Vanadium on the Nd site in neodymium vanadium oxide (NdVO4) (space group C2/c, no. 15) was studied in ML-DD-RSH-CAM (remark: further charges may be stable; 4f levels left out), where its transition level ε(0/−1) measured from the VBM equals 3.64 eV.
Fe migration by the vacancy mechanism in Fe3Ta (space group Pm-3m) (path: the easiest) was studied in ML-r²SCAN on a learned potential's paths, where its migration energy equals 0.89 eV.
Within ML-r²SCAN with HSE06 band edges, ScCo/Si (100) (remark: this method failed a lab check) is found to have an n-type barrier height of 0.17 eV.
A neutral vacant O site in strontium tungsten oxide (SrWO4) (space group P2/c, no. 13) (O-rich) was studied in ML-r²SCANh, where its formation energy equals 5.42 eV.
Within ML-r²SCAN+rVV10, glassy Zr–Y–O–N (26.8 at.% Zr, 10.4 at.% Y, 49.6 at.% O and 13.2 at.% N) (remark: a learned potential made the glass) is found to have a gravimetric density of 5.41 g/cm³.
Within ML-r²SCAN, quasi-harmonic to first order, CdSiP2 (space group I-42d) is found to have a r2SCAN-calculated average linear thermal expansivity at T = 300 K of 5.0 ppm/°C.
A (110) slab of barium iron iridium oxide (Ba2FeIr5O2) (space group P4/mbm, no. 127) was studied in ML-r²SCAN, where its fluorine adsorption energy calculated with the r²SCAN functional equals -1.66 eV.
wurtzite-structured ZnO (10−10) with a NiAl (110) overlayer was studied in ML-r²SCAN+rVV10 (remark: this method failed a lab check), where its W_sep equals 1.67 J/m^2.
the CdO/Zn0.75Mg0.25O interface grown on Mg0.3125Zn0.6875O(0001) was studied in ML-HSE06+SOC (remark: this method failed a lab check), where its valence band discontinuity ΔE_v (positive if higher in CdO) equals 0.53 eV.
Within an ML model of a dielectric-dependent hybrid+SOC, the β-AlGaO3/β-In0.25Al0.75GaO3 interface grown on β-Al1.25In0.25Ga0.5O3(010) (remark: this method failed a lab check) is found to have a conduction band discontinuity ΔE_c (positive if higher in β-Al0.75In0.25GaO3) of -0.62 eV.
Within ML-r²SCAN, Y6Mo3S5O10 (space group P1, no. 1) (at 300 K) is found to have a lattice thermal conductivity without isotope scattering of 5.1 W/m-K.
BiScO3/CaHfO3 on PrInO3(001) was studied in an ML model of a dielectric-dependent hybrid+SOC (remark: this method failed a lab check), where its conduction band discontinuity ΔE_c (positive if higher in CaHfO3) equals 2.05 eV.
A (114) slab of platinum zirconium oxide (PtZrO4) (space group I4_1/a, no. 88) (from the bulk band edges) was studied in ML-r²SCAN, where its ionisation energy equals 6.65 eV.
the NaSbO3/SrTi0.5Hf0.5O3 interface grown on LSAT(001) was studied in an ML model of a dielectric-dependent hybrid+SOC (remark: this method failed a lab check), where its valence band discontinuity ΔE_v (positive if higher in NaSbO3) equals -0.79 eV.
Within ML-r²SCAN, a (010) slab of intermetallic Y3Pd2Ga4 (space group C2/m, no. 12) is found to have a WF of 3.93 eV.
LaRh (010) (Cmcm) deposited on Ga2O3 (01-12) (R-3c) was studied in ML-r²SCAN+rVV10 with HSE06 band edges (remark: this method failed a lab check), where its n-type barrier height equals 0.70 eV.